Estimates, from a fitted model

ML-estimated band gap [eV]
Pb2.3Sn0.7O4 is 2.54
Cs0.9Rb0.1AlS2 is 4.54
Ba1.84Sr0.16As2Se5 is 1.52
Cs3Sb1.81Bi0.19Br9 [#164] is 2.48
Fe4Ba5Sb3ClO15 is 1.73
LiCl0.85Br0.15 is 8.39
Cu2Mo0.06W0.94Se4 [I-42m] is 1.64
Nb3SrNaO9 is 3.56
PRuSe is 1.10
Cu3Cs2Si5O14 is 3.21
KSmTe2 is 2.19
Mo0.96Nb0.04Te2 is 0.89
Gd2WO6 [C2/c] is 4.02
In1.4Ga0.6HgSe4 is 1.62
RbNaO is 3.07
PdKF3 is 2.76
NiBaSeO is 0.77
Dy21Rb6Se34F [#12] is 1.82
RuSnNb is 0.16
K2Al3AgSe6 is 2.76
LiCrBO5 is 2.43
NaY(Mo2O5)2 [P42/nbc] is 1.24
Hg3AsSe4Cl is 2.15
Mo3Cr2Ba3O18 is 2.61